- interface between RhPb and H-terminated diamond(110): ML-r2SCAN with HSE06 band edges (remark: this method failed a lab check) electron barrier height 4.91 eV
- La2AsPO8 (space group No. 161): ML-r²SCAN bulk modulus K 108 GPa
- film of Pd(001) on Li3PO4(110): ML-r2SCAN+rVV10 with HSE06 band edges electron barrier height 5.02 eV
- ZnLaAlO4 (space group Imma): ML-r²SCAN modulus of rigidity 60 GPa
- trizirconium tetranitride (space group No. 220), N self-interstitial (N_{i}): ML-DD-RSH-CAM (remark: further charges may be stable) E(+/0) - E_VBM 0.43 eV
- SrV2S3 (space group No. 164): ML-r2SCAN+rVV10 estimated energy gap 0.98 eV
- ScAlN2(110) [Pmc2_1] [wurtzite (10-10)]/CdS(10-10) [P6_3mc]: ML-r2SCAN+rVV10 (remark: this method failed a lab check) work of separation W_sep 1.04 J m⁻²
- Sr3Ce2NpRh6 (space group No. 8): ML-r²SCAN estimated energy gap 0.00 eV
- Ta(110) [Im-3m]/Cu3Au(100) [Pm-3m]: ML-r2SCAN+rVV10 (remark: this method failed a lab check) work of separation W_sep 4.29 J m⁻²
- Pt3Sn(111)/monolayer PtS2: ML-r2SCAN+rVV10 unrelaxed work of separation W_sep 1.21 J m⁻²
- amorphous arsenic-antimony-sulfur (14 at.% As, 14 at.% Sb and 72 at.% S): ML-r2SCAN+D3 (remark: a learned potential made the glass) estimated Eg (without band tails) 1.72 eV
- La0.5Y0.5InO3/CaZrO3 heterojunction, coherently strained to (001)-oriented La0.5Y0.5ScO3: an ML model of a dielectric-dependent hybrid+SOC (remark: this method failed a lab check) ΔEv (first layer relative to the second layer) 0.66 eV
- Y11Mg9Pd4 (space group No. 65): ML-r²SCAN estimated energy gap 0.00 eV
- GaAsO3 (space group No. 148): ML-r2SCAN and r2SCAN+rVV10 static dielectric constant κ 7.7
- cerium disulfide (space group No. 164): ML-r2SCAN+rVV10 me* 29 m0
- MgIr2S4 (space group No. 227): ML-r2SCAN and r2SCAN+rVV10 static dielectric constant κ 10.5